{"formula": "CoNi9Cu2(2 2 1) slab", "sg": "P4/mmm, tetragonal", "xc": "an ML model of the study of adsorption in HSE06 (starting from r²SCAN's structures)", "E_ads of CO (HSE06) [eV]": -1.88}
{"formula": "Pd3Cu3Ga2", "sg": "P-1, triclinic", "xc": "ML-r2SCAN", "G-modulus [GPa]": 43.8}
{"formula": "Na2RuO3", "sg": "C2/m", "case": "neutral O vacancy, O-rich", "xc": "ML-r2SCAN", "defect formation enthalpy ΔHf [eV]": 3.98}
{"formula": "DyBi2O4I", "sg": "P4/mmm, tetragonal", "case": "radium replacing oxygen (Ra_O)", "xc": "ML-r²SCAN with HSE06 band edges", "remark": "further charges may be stable; 4f levels left out", "transition level ε(+1/0) measured from the VBM [eV]": 1.96}
{"formula": "RbBiSiS4(1 0 1) slab", "sg": "P21/c, monoclinic", "xc": "ML-r2SCAN", "VBM depth below vacuum [eV]": 5.30}
{"formula": "hexagonal Ti(0001) on orthorhombic La3TaO7(001)", "xc": "ML-r²SCAN+rVV10", "remark": "this method failed a lab check", "work of separation [J/m2]": 2.43}
{"formula": "C6H5F", "sg": "P43212, tetragonal", "xc": "ML-r²SCAN+rVV10", "G-modulus [GPa]": 5.2}
{"formula": "Zn(0001) on LaPO4(001) (monazite structure)", "xc": "ML-r²SCAN+rVV10 with HSE06 band edges", "ΦBn [eV]": 2.97}
{"formula": "FrY8Ru2O10", "sg": "R3c", "case": "(01-15) surface", "xc": "ML-r2SCAN", "Ead of H using r²SCAN [eV]": -1.07}
{"formula": "RbK4At5", "sg": "Immm", "xc": "ML-HSE06", "predicted band gap [eV]": 3.90}
{"formula": "NbGe2 on diamond(110)", "xc": "ML-r2SCAN", "γ_int [J/m2]": 4.04}
{"formula": "Cu4SbS5", "sg": "I4/m", "xc": "ML-r2SCAN", "plasma frequency [eV]": 3.05}
{"formula": "rhombohedral Al2O3(0001) on top of tetragonal SrS2(112)", "xc": "ML-r²SCAN+rVV10 with HSE06 band edges", "valence band lineup (Al2O3 measured from SrS2) [eV]": -3.97}
{"formula": "amorphous SiO2 covered by AlGa", "xc": "ML-r2SCAN", "remark": "a learned potential made the glass; this method failed a lab check", "EWF [eV]": 4.06}
{"formula": "LaPd2SnSb", "sg": "P4/nmm, tetragonal", "xc": "ML-r2SCAN", "plasma frequency [eV]": 4.45}
{"formula": "AgTaF6 (silver hexafluorotantalate)", "sg": "P42/mcm, tetragonal", "case": "(1 0 2)-oriented surface", "xc": "ML-r²SCAN+rVV10", "VBM depth below vacuum [eV]": 7.86}